Surrogate-model predictions

formula  functional  remark  work of separation [J/m²]
Fm-3m Au(100) on I-42d CuInSe2(103)  ML-r2SCAN+rVV10  this method failed a lab check: work of separation  1.35
film of cubic TiRu (100) on WC-type MoP (10-11)  ML-r2SCAN+rVV10  -  4.67
film of hexagonal ZrNi3 (10-10) on monoclinic LuTaO4 (11-1)  ML-r2SCAN+rVV10  this method failed a lab check: work of separation  1.38
Ba (110) coating on KTaO3 (110)  ML-r2SCAN+rVV10  this method failed a lab check: a work of adhesion's change between two substrates  1.25
film of cubic Fe (110) on hexagonal Nb3S4 (11-20)  ML-r2SCAN+rVV10  -  2.07
C2/m CuAl(001) on P63/mmc K3Sb(0001)  ML-r2SCAN+rVV10  this method failed a lab check: work of separation  1.02
film of AlB2-type ThNi2 (0001) on rhombohedral CsICl2 (11-20)  ML-r2SCAN+rVV10  this method failed a lab check: work of separation  2.66
film of bcc Nb (110) on orthorhombic Ru2Si (010)  ML-r2SCAN+rVV10  -  5.05
film of fcc Pt (111) on cubic RuSi (110)  ML-r2SCAN+rVV10  this method failed a lab check: work of separation  4.12
film of trigonal Ti3O (0001) on chalcopyrite CuInTe2 (001)  ML-r2SCAN+rVV10  this method failed a lab check: work of separation  2.54
P42/mnm TaO2(100) on P-3m1 BaMg2Sb2(0001)  ML-r2SCAN+rVV10  this method failed a lab check: work of separation  0.97
film of D022 NbGa3 (101) on C49 ZrSi2 (001)  ML-r2SCAN+rVV10  -  2.92
P-3m1 La2O3(0001) on Immm Sr2PdO3(001)  ML-r2SCAN+rVV10  -  1.24
film of tetragonal CuGaS2 (110) on fluorite CaF2 (110)  ML-r2SCAN+rVV10  -  0.77
I-42d CuInTe2(001) on P63/mmc BaAgP(10-10)  ML-r2SCAN+rVV10  -  1.11
film of rhombohedral KLuS2 (10-14) on tetragonal BaHfN2 (001)  ML-r2SCAN+rVV10  -  1.04